formula, symmetry, method, non-SOC r2SCAN band gap [eV]
ZnTa2O5, P-1, ML-DFT-r2SCAN, 0.42